Learned estimates of DFT results for possibly hypothetical materials (not simulated directly):

compound	functional	remark	electron barrier height [eV]
monolayer arsenene on Ag(110)	ML-r²SCAN+rVV10 with HSE06 band edges	this method failed a lab check	0.50